Surrogate-model predictions

Pm-3m CsBr(110) on F-43m ZnS(110)
functional: estimated r2SCAN+rVV10
work per unit area to separate the interface into two free surfaces: 0.31 J/m2

TaN(10-10) (P-6m2) covered by Ti2InN(10-10) (P63/mmc)
functional: estimated r2SCAN+rVV10
work per unit area to separate the interface into two free surfaces: 2.11 J/m2